Values estimated by a neural network for known or invented materials (not first-principles results):

Formula, Symmetry, Method, Long-wavelength Δn
Tl₂LaPuSe₄, Fdd2, ML-r2SCAN+rVV10 shifted to the HSE06 gap, 0.049